Provenance: each value below was estimated by a machine-learned model emulating the named method, and none was calculated or measured. Some random noise has been added.

Q: What is the surrogate r2SCAN bulk-to-interface segregation energy for the B interstitial at the amorphous Al0.6Hf0.4O1.7/SiGe(001) interface (remark: an idealized interface; a learned potential made the glass)? A: -2.2 eV.
Within surrogate r2SCAN, the relaxed film-substrate work of separation for the Re(0001)/MnP-type PdSi(011) interface after the addition of an amount of F equivalent to 0.58 ML (remark: not checked against measurements) comes to 0.49 J/m2.
In the surrogate r2SCAN description of the Sn(100)-on-Sc-ended ScB2(0001) (aluminium diboride structure) interface carrying 4.5e14 atoms/cm² of Cl (remark: not checked against measurements), the relaxed work of separation (impurity left on the energetically preferred surface) is 0.5 J/m².
For B on the Si sublattice adjacent to one N atom in place of a host Si atom in SiGe, the surrogate HSE06 pairing energy (isolated neutral defects minus neutral pair, positive if bound) is 1.1 eV.
The short answer is that the surrogate r2SCAN interface segregation energy (lowest-energy interface site minus semiconductor bulk site) for Pt2Si on SiGe(110) with P on the Si sublattice at the interface (remark: an idealized interface) is -0.90 eV.
Evaluating the pair stabilization energy (energy saved by combining two neutral defects into a neutral complex) for Hf0.5Zr0.5O2 in hafnia's polar orthorhombic form, with Hf and Zr in alternate (001) planes containing the N interstitial and substitutional Bi on the Zr site as nearest neighbours with surrogate HSE06 gives 3.3 eV.
Surrogate r2SCAN+rVV10 | a film of Tl(0001) on molybdenum disilicide-type MoSi2(101) with 12.7 atoms/nm² of Mg at the interface (remark: this method has passed no lab check, and failed one on pairs that react) | relaxed interfacial work of separation | 1.40 J/m2
Result for silicon with substitutional Ru sitting right next to an extra C atom between lattice sites, surrogate HSE06 level, pair stabilization energy (energy saved by combining two neutral defects into a neutral complex): 1.7 eV.
We report the surrogate r2SCAN+rVV10 interfacial work of separation (both surfaces relaxed, impurity retained by the one that binds it more strongly) for the Al(111)/HfSi2(111) (C49 structure) interface with 6.1 H atoms per square nanometre (remark: this method has passed no lab check, and failed one on pairs that react) as 1.3 J/m2.
The surrogate HSE06 prediction for the trapping energy (energy released when the neutral cluster binds one more neutral interstitial) of the defect in Ge made by adding the Mn_i defect to a single ZnV defect is 3.12 eV.
In this work, the relaxed separation work for Ir(001) in contact with Pd2Si(0001) (Fe2P structure) across an interface containing C at a coverage of 0.60 ML (remark: this method has passed no lab check, and failed one on pairs that react) at the surrogate r2SCAN+rVV10 level is 2.6 J/m2.
